Approximate values from a learned model for real and hypothetical materials.

Calculations on amorphous B86H14 at 2.133 g/cm³ with ML-r2SCAN (remark: a learned potential made the glass) yield a DC dielectric constant of 14.1.

With ML-r2SCAN+rVV10, we obtain for bilayer TiCl2 (remark: this method failed a lab check) a work of separation of 0.198 J m⁻².

With ML-r2SCAN, we obtain for amorphous Bi7Se41Te52 (remark: a learned potential made the glass) a DC dielectric constant of 28.6.

Calculations on a Se self-interstitial (Se(i)) in Ce2H2TeSe in P-3m1, No. 164 with ML-HSE06 (remark: further charges may be stable) yield a donor level (+1/0) above E_v of 0.52 eV.

With ML-r2SCAN, we obtain for the (2 3 0) surface plane of YZn4Cu in Cmmm, No. 65 a work function φ of 3.97 eV.

With ML-HSE06, we obtain for ZnPtF4 in P4/mmm a predicted band gap of 2.99 eV.

With ML-r2SCAN+U, we obtain for Na3Hf2Ti4Cu7O15 in Cm, No. 8 a shear modulus of 48.3 GPa.

Calculations on Cu2ZnSiSeS3 in Cm with ML-r2SCAN yield a clamped-ion dielectric permittivity ε(∞) of 7.08.